Surrogate-model predictions

Q: What does ML-estimated r2SCAN+rVV10 give for PrMg(100) on a SiC(100) (F4̄3m) substrate (remark: this method failed a lab check: work of separation)?
A: The separation work is 4.11 J/m².

Task: estimate the ML-estimated r2SCAN+rVV10 result for P6/mmm ZrB2(10-11) on Fm-3m ZrO2(111) (remark: this method failed a lab check: work of separation).
Answer: separation work 1.58 J/m²

Q: What does ML-estimated r2SCAN+rVV10 give for the Ta-terminated Ta₂N(0001)/Pt(111) interface (remark: this method has passed no lab check, and failed one on pairs that react)?
A: The ideal work of separation (W_sep) is 6.47 J/m².

Task: estimate the ML-estimated r2SCAN+rVV10 result for ZrAl₃(001) on a MnPt(101) substrate.
Answer: separation work 3.44 J/m²

Task: estimate the ML-estimated r2SCAN+rVV10 result for P63/mmc Ho(10-10) on Fmmm Cs2P3(001) (remark: this method failed a lab check: work of separation).
Answer: separation work 0.47 J/m²

Q: What does ML-estimated r2SCAN+rVV10 give for Al(110) on a TiTe₂(0001) substrate?
A: The separation work is 0.69 J/m².

Q: What does ML-estimated r2SCAN+rVV10 give for Fm-3m Au(100) on Pbcn W2C(111)?
A: The separation work is 3.38 J/m².

Task: estimate the ML-estimated r2SCAN+rVV10 result for LiPb(112̄0) on a HfSi(001) substrate.
Answer: separation work 1.43 J/m²

Task: estimate the ML-estimated r2SCAN+rVV10 result for Li(100) on a MgWO₄(110) substrate (remark: this method failed a lab check: work of separation).
Answer: separation work 1.66 J/m²

Task: estimate the ML-estimated r2SCAN+rVV10 result for YRh₂(111) on a NaRhO₂(0001) substrate (remark: this method failed a lab check: work of separation).
Answer: separation work 2.34 J/m²

Task: estimate the ML-estimated r2SCAN+rVV10 result for PtSn₂(110) on a LaCu₂(101̄0) substrate.
Answer: separation work 2.14 J/m²

Q: What does ML-estimated r2SCAN+rVV10 give for Al(100) on an Y₂C₃(100) substrate?
A: The separation work is 1.76 J/m².

Q: What does ML-estimated r2SCAN+rVV10 give for I4/mmm WSi2(001) on P63/mmc BaAgP(10-10) (remark: this method failed a lab check: work of separation)?
A: The separation work is 1.3 J/m².

Q: What does ML-estimated r2SCAN+rVV10 give for cubic TaN(100) on an AlInAs₂(100) [zincblende (110)] substrate (remark: this method failed a lab check: work of separation)?
A: The separation work is 1.22 J/m².

Q: What does ML-estimated r2SCAN+rVV10 give for ScPt₃(110) on a NbP(101) substrate?
A: The separation work is 3.87 J/m².

Task: estimate the ML-estimated r2SCAN+rVV10 result for Nb₃Au(110) on a Lu(0001) substrate.
Answer: separation work 3.66 J/m²

Task: estimate the ML-estimated r2SCAN+rVV10 result for Ir(111) on a BaNb₇O₉(001) substrate.
Answer: separation work 2.04 J/m²

Task: estimate the ML-estimated r2SCAN+rVV10 result for K₂SnCl₆(110) on a ThO₂(111) substrate.
Answer: separation work 0.33 J/m²

Task: estimate the ML-estimated r2SCAN+rVV10 result for BeO(112̄0) on a BaS₃(100) substrate.
Answer: separation work 0.35 J/m²

Q: What does ML-estimated r2SCAN+rVV10 give for CoSi₂(110) on a Co₂AlSi₂(112̄0) substrate?
A: The separation work is 4.07 J/m².

Task: estimate the ML-estimated r2SCAN+rVV10 result for TiC(100) on a ZnGa₂Se₄(001) substrate (remark: this method failed a lab check: work of separation).
Answer: separation work 0.92 J/m²

Q: What does ML-estimated r2SCAN+rVV10 give for BaNbO₃(111) on a ZnCl₂(010) substrate (remark: this method failed a lab check: work of separation)?
A: The separation work is 1.72 J/m².

Q: What does ML-estimated r2SCAN+rVV10 give for Ta₂GaC(0001) on a TbTe(100) substrate?
A: The separation work is 2.19 J/m².

Task: estimate the ML-estimated r2SCAN+rVV10 result for Ti₂C(110) on an YF₃(010) substrate (remark: this method failed a lab check: work of separation).
Answer: separation work 0.96 J/m²

Task: estimate the ML-estimated r2SCAN+rVV10 result for TaB(111) on an YGe(010) substrate.
Answer: separation work 2.98 J/m²

Q: What does ML-estimated r2SCAN+rVV10 give for Pm-3n V3Sb(100) on I4/mmm MoSi2(001)?
A: The separation work is 3.53 J/m².

Task: estimate the ML-estimated r2SCAN+rVV10 result for Nb₂C(100) on a BiCuS₂(001) substrate (remark: this method failed a lab check: work of separation).
Answer: separation work 2.77 J/m²

Q: What does ML-estimated r2SCAN+rVV10 give for BaAg₂(011) on a hexagonal Co(101̄0) substrate?
A: The separation work is 1.97 J/m².

Q: What does ML-estimated r2SCAN+rVV10 give for C2/m TaSb2(20-1) on P63mc CdSe(11-20) (remark: this method failed a lab check: work of separation)?
A: The separation work is 0.45 J/m².

Q: What does ML-estimated r2SCAN+rVV10 give for YZn(111) on an Os(0001) substrate?
A: The separation work is 3.73 J/m².

Task: estimate the ML-estimated r2SCAN+rVV10 result for the V₂C(111)/TiN(001) interface (remark: this method has passed no lab check, and failed one on pairs that react).
Answer: ideal work of separation (W_sep) 3.03 J/m²

Q: What does ML-estimated r2SCAN+rVV10 give for V₃B₄(001) on a LiO(0001) substrate (remark: this method failed a lab check: work of separation)?
A: The separation work is 4.42 J/m².